Surrogate-model predictions

Within ML-HSE, the Fe–Mn complex (Feᵢ–Mnᵢ) in monoclinic hafnium oxide (space group P2₁/c) (remark: shallow levels aren't counted) is found to have an ε(+6/+5) − E_v of 1.2 eV.